Machine-learning estimates, not calculations

Crystal; Symmetry; System; Theory; Remark; Result
cubic gallium phosphide; -; Nb-K pair (Nb_Ga–Kᵢ); ML-estimated HSE06; shallow levels aren't counted; transition level above valence band (+2/+1) 0.69 eV
wurtzite GaN; P63mc; Cl on N's site next to F on N's site; ML-estimated HSE06; shallow levels aren't counted; transition level above valence band (+2/0) 3.02 eV
ferroelectric orthorhombic hafnium oxide; -; W-Cr pair (W_Hf–Crᵢ); ML-estimated HSE06; shallow levels aren't counted; transition level above valence band (-1/-2) 4.88 eV
diamond cubic Si; Fd-3m; Pd on Si's site next to Ti on Si's site; surrogate HSE06; shallow levels aren't counted; transition level above valence band (+1/0) 0.31 eV
alpha-alumina; R3̄c, no. 167; Mg-Si pair (Mg_Al–Si_O); surrogate HSE06; shallow levels aren't counted; transition level above valence band (+3/+1) 2.95 eV
rhombohedral perovskite lanthanum aluminate; -; S-W pair (S_O–W_La); surrogate HSE06; shallow levels aren't counted; transition level above valence band (+1/0) 3.96 eV
zinc blende ZnSe; F4̄3m, no. 216; Ba-Zn pair (Ba_Zn–Znᵢ); estimated HSE06; shallow levels aren't counted; transition level above valence band (+2/0) 2.08 eV
m-zirconia; -; S-H pair (S_O–Hᵢ); estimated HSE06; shallow levels aren't counted; transition level above valence band (+1/-1) 4.01 eV